Properties predicted by machine learning for known or invented materials.

Q: What does ML-r2SCAN+rVV10 give for Pnnm Pd2B(010) on Ia-3 In2O3(110) (remark: this method failed a lab check)?
A: The work of separation is 1.7 J/m².

Task: estimate the ML-r2SCAN+rVV10 result for Pa-3 PtAs2(100) on R-3m Al4C3(0001), fit 2 (remark: this method failed a lab check).
Answer: work of separation 0.8 J/m²

Task: estimate the ML-r2SCAN+rVV10 result for CuBS2 (101) on Dy2O3 (110) (remark: this method failed a lab check).
Answer: work of separation 1.4 J/m²

Task: estimate the ML-r2SCAN+rVV10 result for Fd-3m ZnAl2S4(110) on P63mc GaN(0001)A (remark: this method failed a lab check).
Answer: work of separation 1.9 J/m²

Q: What does ML-r2SCAN+rVV10 give for P2O5 (100) on triclinic HfZrO4 (001) [baddeleyite (001)] (remark: this method failed a lab check)?
A: The work of separation is 0.6 J/m².

Task: estimate the ML-r2SCAN+rVV10 result for LaRh (010) on Te (10-10) (remark: this method failed a lab check).
Answer: work of separation 2.0 J/m²

Q: What does ML-r2SCAN+rVV10 give for Sm (0001) on Cr (110), fit 3 (remark: this method failed a lab check)?
A: The work of separation is 3.3 J/m².

Q: What does ML-r2SCAN+rVV10 give for hexagonal GaN (10-10) on PdSe (001) (remark: this method failed a lab check)?
A: The work of separation is 1.3 J/m².

Q: What does ML-r2SCAN+rVV10 give for Cr2AlC (0001) on rhombohedral Al2O3 (01-12) (remark: this method failed a lab check)?
A: The work of separation is 2.1 J/m².

Task: estimate the ML-r2SCAN+rVV10 result for Sc2C (0001) on Al4CO4 (110) (remark: this method failed a lab check).
Answer: work of separation 2.0 J/m²

Task: estimate the ML-r2SCAN+rVV10 result for PtGe2 (010) on PdGa (100) (remark: this method failed a lab check).
Answer: work of separation 2.0 J/m²

Task: estimate the ML-r2SCAN+rVV10 result for tetragonal ZrO2 (001) on Fe (110) (remark: this method failed a lab check).
Answer: work of separation 2.3 J/m²

Q: What does ML-r2SCAN+rVV10 give for Ir3Ge7 (110) on VN (100) (remark: this method failed a lab check)?
A: The work of separation is 1.5 J/m².

Task: estimate the ML-r2SCAN+rVV10 result for P-3m1 MgCl2(0001) on R-3m RbSmO2(10-14), fit 2 (remark: this method failed a lab check).
Answer: work of separation 0.2 J/m²

Task: estimate the ML-r2SCAN+rVV10 result for ZrSi2 (010) on RbSmSe2 (10-11) (remark: this method failed a lab check).
Answer: work of separation 0.8 J/m²

Task: estimate the ML-r2SCAN+rVV10 result for P-3m1 BaMg2P2(0001) on P63/mmc Ti(0001) (remark: this method failed a lab check).
Answer: work of separation 2.2 J/m²